- La6AlC in No. 148: ML-DFT-r2SCAN unscreened plasma frequency 2.2 eV
- Bi3CrNb12O36 in No. 1, (001) face: ML-DFT-r2SCAN surface energy γ 0.8 J m-2